Surrogate-model predictions

## ZrRu(110) on Nb2C(100)
estimated r²SCAN+rVV10 results
separation work: 3.39 J m-2

## SnSe2(0001) on GaAs(111)A
estimated r²SCAN+rVV10 results
separation work: 0.82 J m-2

## Ni3Si(100) on LuS(100)
estimated r²SCAN+rVV10 results
separation work: 2.88 J m-2

## Al(001) on KTaO3(110) (cubic perovskite structure)
estimated r²SCAN+rVV10 results
remark: this method failed a lab check: a work of adhesion's change between two substrates
ideal work of separation (W_sep): 1.12 J m-2

## LiTaO3(11−20)–Sc(0001) interface
estimated r²SCAN+rVV10 results
remark: this method failed a lab check: a work of adhesion's change between two substrates
ideal work of separation (W_sep): 2.61 J m-2

## WC(10-10) on RbDyS2(10-11)
estimated r²SCAN+rVV10 results
remark: this method failed a lab check: work of separation
separation work: 0.83 J m-2

## SiTe2(10-10) on PmPo(100)
estimated r²SCAN+rVV10 results
separation work: 1.07 J m-2

## MgH2(100) on CuCl(110)
estimated r²SCAN+rVV10 results
separation work: 0.85 J m-2